A fitted model's guesses for possibly hypothetical materials (not first-principles results):

When a Th₃N₄(0001) (R3̄m)/CaPtO₃(110) (Cmcm) stack is calculated with ML-r2SCAN+rVV10 with HSE06 band edges, the ΔE_v (film relative to the substrate) is 0.7 eV.
When a ScPdSb(110) (F4̄3m)/Si₃Ge(110) (P4̄m2) [diamond structure (100)] stack, coincidence cell 2 is calculated with ML-r2SCAN+rVV10 with HSE06 band edges, the ΔE_v (film relative to the substrate) is 0.4 eV.
We ran ML-r2SCAN+rVV10 with HSE06 band edges on a Cs₂O(0001) (R3̄m)/MgI₂(0001) (P3̄m1) stack and found that its ΔE_v (film relative to the substrate) is 3.6 eV.
We ran ML-r2SCAN+rVV10 with HSE06 band edges on an Y₂Si₂O₇(110) (C2/m)/PbSe(110) (Fm3̄m) stack, coincidence cell 3 and found that its ΔE_v (film relative to the substrate) is -3.3 eV.
We ran ML-r2SCAN+rVV10 with HSE06 band edges on a Ba₂ZnN₂(110) (I4/mmm)/Y₃Al₅O₁₂(100) (Ia3̄d) stack and found that its ΔE_v (film relative to the substrate) is 3.2 eV.
We ran ML-r2SCAN+rVV10 with HSE06 band edges on a Ba₃Nb₂O₈(0001) (R3̄m)/MgF₂(110) (P4₂/mnm) stack and found that its ΔE_v (film relative to the substrate) is 5.0 eV.
When R-3c NdAlO3(10-14) on F-43m YPtSb(100), fit 3 is calculated with ML-r2SCAN+rVV10 with HSE06 band edges (remark: 4f levels left out), the ΔE_v (film relative to the substrate) is -4.3 eV.
When a ScPO₄(100) (I4₁/amd)/Sc₂S₃(001) (Fddd) stack is calculated with ML-r2SCAN+rVV10 with HSE06 band edges, the ΔE_v (film relative to the substrate) is -3.0 eV.
When a CoF₂(100) (P4₂/mnm)/RbErS₂(101̄1) (R3̄m) stack, coincidence cell 3 is calculated with ML-r2SCAN+rVV10 with HSE06 band edges (remark: 4f levels left out), the ΔE_v (film relative to the substrate) is -1.5 eV.
When P4/nmm CaHBr(001) on F-43m AlP(100) is calculated with ML-r2SCAN+rVV10 with HSE06 band edges, the ΔE_v (film relative to the substrate) is -1.8 eV.
When a KHoS₂(0001) (R3̄m)/AlSb(110) (F4̄3m) stack is calculated with ML-r2SCAN+rVV10 with HSE06 band edges (remark: 4f levels left out), the ΔE_v (film relative to the substrate) is 0.6 eV.
We ran ML-r2SCAN+rVV10 with HSE06 band edges on an InP(110) (F4̄3m)/SrTiO₃(100) (Pm3̄m) stack and found that its ΔE_v (film relative to the substrate) is 2.0 eV.